Rough figures, taken from calculations and perturbed at random

## diamond-cubic Ge in Fd-3m, As on Ge's site next to C on Ge's site
approximate HSE06 results
binding energy of the complex for As<sub>Ge</sub><sup>+1</sup> + C<sub>Ge</sub><sup>0</sup> + 2 e⁻ → (As<sub>Ge</sub>-C<sub>Ge</sub>)<sup>-1</sup> (isolated defects minus complex): 0.04 eV

## diamond cubic Si in Fd-3m, Ge on Si's site next to a vacancy of Si
approximate HSE06 results
binding energy of the complex for neutral defects (isolated defects minus complex): 0.49 eV

## zircon-type HfSiO<sub>4</sub>, F<sub>O</sub>–V<sub>Hf</sub>
approximate HSE06 results
binding energy of the complex for neutral defects (isolated defects minus complex): 6.65 eV

## hexagonal La<sub>2</sub>O<sub>3</sub>, Ge<sub>La</sub>–Zr<sub>La</sub>
approximate HSE06 results
binding energy of the complex for Ge<sub>La</sub><sup>+1</sup> + Zr<sub>La</sub><sup>+1</sup> → (Ge<sub>La</sub>-Zr<sub>La</sub>)<sup>+2</sup> (isolated defects minus complex): -0.18 eV

## ZB GaAs, N<sub>As</sub>–Li<sub>i</sub>
approximate HSE06 results
binding energy of the complex for neutral defects (isolated defects minus complex): 0.11 eV

## zinc-blende InP in F-43m, C<sub>P</sub>–H<sub>i</sub>
approximate HSE06 results
binding energy of the complex for E<sub>F</sub> = E<sub>v</sub> + E<sub>g</sub>/2 (isolated defects minus complex): 1.43 eV

## α-quartz SiO<sub>2</sub>, N<sub>O</sub>–N<sub>O</sub>
approximate HSE06 results
binding energy of the complex for N<sub>O</sub><sup>-1</sup> + N<sub>O</sub><sup>0</sup> → (N<sub>O</sub>-N<sub>O</sub>)<sup>-1</sup> (isolated defects minus complex): 0.52 eV

## 4H-SiC in P6<sub>3</sub>mc, P<sub>C</sub>–Si<sub>C</sub>
approximate HSE06 results
binding energy of the complex for neutral defects (isolated defects minus complex): -0.33 eV

## monoclinic ZrHfO<sub>4</sub> in Pc, F<sub>O</sub>–Ta<sub>Hf</sub>, ordered alloy phase
approximate HSE06 results
binding energy of the complex for E<sub>F</sub> = E<sub>v</sub> + E<sub>g</sub>/2 (isolated defects minus complex): -0.68 eV

## θ-Al2O3 in C2/m, F on O's site next to N on O's site
approximate HSE06 results
binding energy of the complex for F<sub>O</sub><sup>-1</sup> + N<sub>O</sub><sup>-1</sup> → (F<sub>O</sub>-N<sub>O</sub>)<sup>-2</sup> (isolated defects minus complex): -0.06 eV

## β-Ga<sub>2</sub>O<sub>3</sub> in C2/m, C<sub>O</sub>–Ca<sub>Ga</sub>
approximate HSE06 results
binding energy of the complex for C<sub>O</sub><sup>+1</sup> + Ca<sub>Ga</sub><sup>-1</sup> → (C<sub>O</sub>-Ca<sub>Ga</sub>)<sup>0</sup> (isolated defects minus complex): 0.96 eV

## rhombohedral AlLaO<sub>3</sub> in R-3c, F<sub>O</sub>–Si<sub>Al</sub>
approximate HSE06 results
binding energy of the complex for F<sub>O</sub><sup>+1</sup> + Si<sub>Al</sub><sup>+1</sup> → (F<sub>O</sub>-Si<sub>Al</sub>)<sup>+2</sup> (isolated defects minus complex): -0.36 eV